compound	space group	functional	mean electron effective mass [electron masses]
SrMo₄O₈(PO₄)₂	I-42m	ML-r2SCAN+U	5.5
Tl₂Hg₂PtBr₈	Cc	ML-r2SCAN+rVV10	1.35
Ti₃Fe₇Si₄H₈O₂₆	P1	ML-r2SCAN+U	18.6
Ca₅Cu₄S₇	Im-3m	ML-r2SCAN, without spin-orbit coupling, over all directions	0.39
LaBiO₂Br₂	P4mm	ML-r2SCAN+rVV10	0.36
LiScUBi₂Se₇	C2/c	ML-r2SCAN+rVV10	8.9
Ca2ScVO6	P-1	ML-r2SCAN+U	1.48
Y₂At₅	P2₁/m	ML-r2SCAN+rVV10	1.00
Eu(OH)Cl	C2/m	ML-DFT-r2SCAN	0.44
K₃BHBrO₇	Pnma	ML-DFT-r2SCAN	0.83
Pb₂Y₁₅In₁₅O₄₈	I4/mcm	ML-DFT-r2SCAN	0.62
KBe₆SiP₂HS₄	P-4m2	ML-r2SCAN+rVV10	0.46